Surrogate-model predictions

| formula | space group | system | method | remark | result |
|---|---|---|---|---|---|
| monoclinic zirconium dioxide | P2₁/c | Mg_Zr-Nb_Zr | estimated HSE06 | shallow levels aren't counted | transition level (+1/-1) above E_v 1.17 eV |
| monoclinic hafnia | P2₁/c | Ta_Hf-W_Hf | ML-HSE06 | shallow levels aren't counted | donor level (+1/0) above E_v 4.5 eV |
| α-Al2O3 | R-3c | Ba on Al's site next to interstitial Co | estimated HSE06 | shallow levels aren't counted | donor level (+1/0) above E_v 3.89 eV |